Read every value below as a machine-learned estimate of what the stated method would give, not as a calculation or measurement. Some random noise has been added.

Note that the ML-predicted hybrid DFT (HSE06) binding energy (positive if they attract) (between neutral defects) for the Sb-Sr pair (SbO–SrAl) in corundum (Al₂O₃) is 2.2 eV.
In the ML-predicted hybrid DFT (HSE06) description of Se on P's site next to interstitial Zn in zinc-blende GaP (F-43m), the binding energy (positive if they attract) (between neutral defects) is 0.29 eV.
For the complex binding energy (neutral pair from neutral constituents, energy released on pairing) for a complex of substitutional Sr on the In site and a Zn vacancy in indium gallium zinc oxide (P2/m, no. 10, ordered alloy), the ML-predicted hybrid DFT (HSE06) value is -0.4 eV.
With the ML-predicted hybrid DFT (HSE06) functional, the interstitial-to-cluster binding energy for oxygen at an interstitial site trapped by the dopant-decorated vacancy Te4V in diamond cubic Si (Fd-3m) (remark: all defects neutral) works out to 0.9 eV.
In this work, the film-substrate work of separation (including relaxation, with the impurity remaining on the surface where it is more stable) for the palladium (001)/strontium molybdate(IV) (110) interface after the addition of an amount of manganese equivalent to 0.92 ML (remark: not checked against measurements) at the ML-predicted DFT (r2SCAN) level is 2.59 J/m^2.
